MgCd₂Se₃ (010) (Cc), from the bulk band edges by ML-r2SCAN+rVV10 => electron affinity 4.5 eV
Ba6Sc2W3O18 (R-3m) by ML-HSE => high-frequency polarizability α∞ 52 Å³ per formula unit
AuY₃Pt₂ (P6₃/mmc) by ML-r²SCAN => hyperbolic window width 0.00 eV
ScPa2Mn3Nb6CrIn3 (P-6m2) by ML-r²SCAN => net magnetic moment μ 0.00 μB per atom
Na₆FePu₂O₁₂ (C2/m) by ML-r2SCAN+U => Debye temperature ΘD based on the mean phonon frequency ⟨ω⟩ 578 K
TaMnNiIr (Pmmm) by ML-r²SCAN => volume-normalised absorption cross-section of a small spherical particle in water over 400–700 nm 8.3 μm²/μm³
Cs₁₁RbCu₆IrI₂₁ (R-3) by ML-r2SCAN+rVV10 => in-plane electron effective mass m*ab 4 m₀
GdSc₃Ti₃Al₁₃ (Cmcm) by ML-r²SCAN => universal elastic anisotropy (AU) 0.09
Cmce LaOS(201) on F-43m TiNiSn(100), fit 2 by ML-r2SCAN+rVV10 with HSE06 band edges => conduction-band offset (film minus the substrate) 1.1 eV
PtV₂Se₄O₂ (Imma) by ML-r2SCAN+rVV10 => C44 10 GPa
Cs₂TiSiPb₂O₇ (C2/m) by ML-r2SCAN shifted to the HSE06 gap => refractive index n (λ → ∞) 1.9
WO2F2 (Cmcm) by ML-r2SCAN+rVV10 shifted to the HSE06 gap => ideal PCE at 0.5 μm absorber thickness (direct transitions only) 0 %
Na₃NbS₄ (Fdd2) by ML-r2SCAN shifted to the HSE06 gap => estimated absorption edge offset above Eg 0.10 eV
Hf₆C₄Se (Fm-3m) by ML-GGA-PBEsol => electronic DOS g(EF) 0.23 per eV per atom
RbBiCl₄ (P31m) by ML-r2SCAN shifted to the HSE06 gap+SOC => photon energy hν at the 10 per micron onset of direct absorption 3.6 eV
Sr2IrCuIn4 (Pmm2) by ML-r²SCAN => product of resistivity and electron mean free path along the least favourable axis 30 ×10⁻¹⁶ Ω m²